(102)-oriented BeAl2GeN4 surface (I-42m, No. 121), from the bulk band edges | ML-r²SCAN | VBM depth below vacuum: 6.49 eV
amorphous SiO2–HfO2 dielectric stack incorporating a layer of Lu–Eu–O with cation fractions of 75% Lu and 25% Eu | ML-r²SCAN (remark: a learned potential made the glass; this method failed a lab check; the HfO2 is largely crystalline) | Vth shift: -0.302 V